Estimates for ideal, clean interfaces

an orthorhombic YAlO3(100)/orthorhombic K2S3(100) junction was studied in ML-r2SCAN+rVV10, where its work of separation equals 0.91 J/m^2. a C15 PrPt2(100)/rhombohedral Ba2NF(10-14) junction was studied in ML-r2SCAN+rVV10 (remark: this method failed a lab check: work of separation), where its work of separation equals 1.78 J/m^2. Within ML-r2SCAN+rVV10, a rutile-type RuO2(100)/α-SrTa2O6(001) junction (remark: this method failed a lab check: work of separation) is found to have a work of separation of 1.12 J/m^2. an orthorhombic BaPd(010)/CrB-type NiB(010) junction was studied in ML-r2SCAN+rVV10, where its work of separation equals 1.38 J/m^2. Within ML-r2SCAN+rVV10, a hexagonal TaSi2(0001)/hexagonal Zr(10-10) junction is found to have a work of separation of 4.08 J/m^2. R-3c LaCuO3(01-12) on Fd-3m MgIn2S4(100) was studied in ML-r2SCAN+rVV10 (remark: this method failed a lab check: work of separation), where its work of separation equals 0.81 J/m^2. Within ML-r2SCAN+rVV10, a monoclinic Co2Al9(011)/hexagonal NbSe2(0001) junction is found to have a work of separation of 1.49 J/m^2. Within ML-r2SCAN+rVV10, Pnma NiGe(001) on R-3m CuGaO2(11-20) (remark: this method failed a lab check: work of separation) is found to have a work of separation of 1.38 J/m^2. Within ML-r2SCAN+rVV10, a 3C-Ag(100)/orthorhombic NiSi(111) junction is found to have a work of separation of 2.35 J/m^2. a hexagonal LaZn5(10-10)/zircon-type TaBO4(110) junction was studied in ML-r2SCAN+rVV10 (remark: this method failed a lab check: work of separation), where its work of separation equals 1.67 J/m^2. Within ML-r2SCAN+rVV10, a B1 LiH(100)/tetragonal GeO2(100) junction is found to have a work of separation of 0.84 J/m^2. Within ML-r2SCAN+rVV10, P2/c GdTaO4(11-1) on I-4 BAsO4(100) is found to have a work of separation of 0.61 J/m^2. Within ML-r2SCAN+rVV10, a rhombohedral HgIn(11-20)/tetragonal SnO2(101) junction (remark: this method failed a lab check: work of separation) is found to have a work of separation of 1.47 J/m^2. TiN(001) on TiB(101) (FeB structure) was studied in ML-r2SCAN+rVV10 (remark: this method has passed no lab check, and failed one on pairs that react), where its work of separation equals 2.57 J/m^2. a cubic BeS(100)/NaCl-type NaI(100) junction was studied in ML-r2SCAN+rVV10, where its work of separation equals 0.36 J/m^2. Within ML-r2SCAN+rVV10, a tetragonal CoPt(100)/cubic ScAl3(100) junction is found to have a work of separation of 4.34 J/m^2.